Neural-network predictions for possibly hypothetical materials.

We ran an ML model of a dielectric-dependent hybrid with spin–orbit coupling on a β-AlIn0.5Ga0.5O3/β-Al1.5In0.5O3 heterostructure, strained to β-Al1.5Ga0.5O3 (010) (remark: this method failed a lab check) and found that its VBO (β-AlIn0.5Ga0.5O3 relative to β-Al1.5In0.5O3) is 0.23 eV. We ran an ML model of a dielectric-dependent hybrid with spin–orbit coupling on YScO3/SrSnO3 on SrHf0.25Ti0.75O3(001) (remark: this method failed a lab check) and found that its VBO (YScO3 relative to SrSnO3) is 0.83 eV.